Estimated by a model fitted to DFT

We ran estimated HSE06 on the complex formed by substitutional silver on the carbon site and substitutional phosphorus on the silicon site in 4H-silicon carbide and found that its association energy for Ag_C′′ + P_Si• → (Ag_C–P_Si)′ (isolated defects minus complex) is 2.06 eV.
When the complex formed by substitutional nitrogen on the oxygen site and lithium in an interstitial position in hafnium oxide (Pca2₁, no. 29) is calculated with ML-HSE06, the association energy for Fermi level in the middle of the gap (isolated defects minus complex) is 0.36 eV.